1. rhombohedral Sc₄Ni₂Al₃C₃ (space group #166): ML-r2SCAN formation energy -0.60 eV per atom
2. amorphous Ti44Al35Cr11Ca10 oxide: ML-r²SCAN+rVV10 (remark: a learned potential made the glass) formation energy -3.19 eV/atom
3. a-Na₄₁.₇Zr₁₂.₅O₄₅.₈: ML-r2SCAN (remark: a learned potential made the glass) static dielectric constant 11.2
4. a-Ti₁₅.₆Zr₁₀.₈Bi₈.₃O₆₅.₃: ML-r²SCAN+rVV10 (remark: a learned potential made the glass) formation energy -3.03 eV/atom
5. a-Si₂₂.₂Sr₁₆.₇O₆₁.₁: ML-r2SCAN (remark: a learned potential made the glass) formation energy -3.12 eV/atom
6. rhombohedral AgScO₂ (space group #166), Zr on the Sc site (ZrSc): ML-HSE06 (remark: further charges may be stable) transition level above valence band (+1/0) 3.16 eV
7. cubic AgCr₂Te₄ (space group #227), single Ag ↔ Cr site swap, charge: 0: ML-r²SCAN+rVV10 energy to exchange two nearby atoms 1.31 eV
8. a-Si₂₂.₂P₇.₃K₄.₂Na₁O₆₅.₃: ML-r²SCAN+rVV10 (remark: a learned potential made the glass) formation energy -2.77 eV/atom